Output of a DFT surrogate for possibly hypothetical materials (not first-principles results).

Task: estimate the ML-r2SCAN meta-GGA result for SrMg2Zn2Y2 (space group R-3m).
Answer: highest plasma frequency 3.12 eV

Q: What does ML-r2SCAN meta-GGA give for Al2Ge2PdSc5Zr5 (space group I4/mcm, tetragonal)?
A: The highest plasma frequency is 2.15 eV.

Task: estimate the ML-r2SCAN meta-GGA result for Co2Mo3RuTb (space group Immm, orthorhombic).
Answer: highest plasma frequency 3.99 eV

Q: What does ML-r2SCAN meta-GGA give for Ga2NiSc (space group Cmcm, orthorhombic)?
A: The highest plasma frequency is 4.81 eV.

Q: What does ML-r2SCAN meta-GGA give for FeLaNbRe (space group Amm2, orthorhombic)?
A: The highest plasma frequency is 3.07 eV.

Task: estimate the ML-r2SCAN meta-GGA result for F12Rb2YZn3 (space group R-3m, rhombohedral).
Answer: highest plasma frequency 1.49 eV

Q: What does ML-r2SCAN meta-GGA give for AuCu2Ti (space group P4/mmm, tetragonal)?
A: The highest plasma frequency is 5.17 eV.

Task: estimate the ML-r2SCAN meta-GGA result for B7Co6InLi4Nb2 (space group P-4m2, tetragonal).
Answer: highest plasma frequency 3.07 eV